Surrogate-model predictions

B2 TbZn(100)/cubic GaAs(100) by ML-r2SCAN+rVV10 (remark: this method failed a lab check: work of separation) -> interface separation energy 3.01 J m-2
cubic Pd3Sn(110)/cubic RbF(100) by ML-r2SCAN+rVV10 (remark: this method failed a lab check: work of separation) -> interface separation energy 0.65 J m-2